crystal  theory  remark  n-type SBH [eV]
Fm-3m InTe(111) on P-3m1 SnSe2(0001)  ML-r2SCAN+rVV10 with HSE06 band edges  this method failed a lab check  0.15
orthorhombic Cu2SnTe3(010) on monoclinic AlGa3N4(010) [wurtzite (11-20)]  ML-r2SCAN+rVV10 with HSE06 band edges  this method failed a lab check  1.54
D03 Fe3Si(100) on rhombohedral GeTe(11-20)  ML-r2SCAN+rVV10 with HSE06 band edges  this method failed a lab check  0.57
Pm-3n Nb3Pt(111) on F-43m ZnSe(100)  ML-r2SCAN+rVV10 with HSE06 band edges  this method failed a lab check  1.15
Fm-3m Ag(110) on P4/nmm BiOI(001)  ML-r2SCAN+rVV10 with HSE06 band edges  this method failed a lab check  -0.57
hexagonal TaB2(10-12) on monoclinic ScAl3N4(010) [wurtzite (11-20)]  ML-r2SCAN+rVV10 with HSE06 band edges  this method failed a lab check  2.08
CsCl-type NdCd(110) on cubic GaSb(110)  ML-r2SCAN+rVV10 with HSE06 band edges  this method failed a lab check; 4f levels left out  0.39
Fm-3m NiSi2(110) on P63/mmc YCuO2(11-20)  ML-r2SCAN+rVV10 with HSE06 band edges  this method failed a lab check  1.88
hexagonal Re(0001) on cubic BaS(100), coincidence cell 2  ML-r2SCAN+rVV10 with HSE06 band edges  this method failed a lab check  0.24
hexagonal Nd(0001) on cubic ZnS(110)  ML-r2SCAN+rVV10 with HSE06 band edges  this method failed a lab check; 4f levels left out  1.00
hexagonal TaB2(10-12) on cubic Ge(111), coincidence cell 3  ML-r2SCAN+rVV10 with HSE06 band edges  this method failed a lab check  0.61
tetragonal FePd(001) on tetragonal CuGaSe2(110)  ML-r2SCAN+rVV10 with HSE06 band edges  this method failed a lab check  0.34
trigonal SiTe2(0001) on cubic ScPtSb(110)  ML-r2SCAN+rVV10 with HSE06 band edges  this method failed a lab check  0.81
orthorhombic YGe3(001) on scheelite CaWO4(101)  ML-r2SCAN+rVV10 with HSE06 band edges  this method failed a lab check  1.27
Pnma NiGe(001) on R-3m RbLaS2(0001)  ML-r2SCAN+rVV10 with HSE06 band edges  this method failed a lab check  3.05
orthorhombic ScGe2(021) on tetragonal Cu2HgSiTe4(001)  ML-r2SCAN+rVV10 with HSE06 band edges  this method failed a lab check  0.28
Im-3m Cr(110) on Fm-3m SrO(100)  ML-r2SCAN+rVV10 with HSE06 band edges  this method failed a lab check  1.48
AlB2-type YSi2(10-10) on cubic BP(110)  ML-r2SCAN+rVV10 with HSE06 band edges  this method failed a lab check  1.23
Fddd TiSi2(111) on Ibam SiSe2(100)  ML-r2SCAN+rVV10 with HSE06 band edges  this method failed a lab check  0.65
Pm-3m Sc3InN(110) on Pnnm RuP2(101)  ML-r2SCAN+rVV10 with HSE06 band edges  this method failed a lab check  0.51
β-Ta2N(10-10) on tetragonal AlInP2(100) [zincblende (110)]  ML-r2SCAN+rVV10 with HSE06 band edges  this method failed a lab check  1.01
Fm-3m Au(111) on P-1 In4Sn3O12(001)  ML-r2SCAN+rVV10 with HSE06 band edges  this method failed a lab check  0.15
hexagonal SrPd5(10-10) on monoclinic SrAl4O7(100)  ML-r2SCAN+rVV10 with HSE06 band edges  this method failed a lab check  1.73
P6/mmm TiB2(10-12) on Fm-3m CaTe(100)  ML-r2SCAN+rVV10 with HSE06 band edges  this method failed a lab check  0.50
fcc Au(100) on cubic NaBr(100), coincidence cell 2  ML-r2SCAN+rVV10 with HSE06 band edges  this method failed a lab check  2.66
cubic YH2(111) on cubic SrSe(100)  ML-r2SCAN+rVV10 with HSE06 band edges  this method failed a lab check  0.31
cubic NiMnSb(100) on hexagonal GaN(11-20)  ML-r2SCAN+rVV10 with HSE06 band edges  this method failed a lab check  1.21
fcc Al(100) on zircon-type ZrSiO4(110), coincidence cell 2  ML-r2SCAN+rVV10 with HSE06 band edges  this method failed a lab check  1.25
hexagonal MoC(11-20) on tetragonal Cu2ZnSiTe4(110), coincidence cell 3  ML-r2SCAN+rVV10 with HSE06 band edges  this method failed a lab check  0.57
C49 ZrSi2(010) on tetragonal Ba3TiS5(001)  ML-r2SCAN+rVV10 with HSE06 band edges  this method failed a lab check  0.55
hexagonal MgB2(10-11) on SiO2(101) (P4_12_12)  ML-r2SCAN+rVV10 with HSE06 band edges  this method failed a lab check  2.60
P63/mmc Cr2AlC(0001) on I-42d CuAlS2(101)  ML-r2SCAN+rVV10 with HSE06 band edges  this method failed a lab check  1.56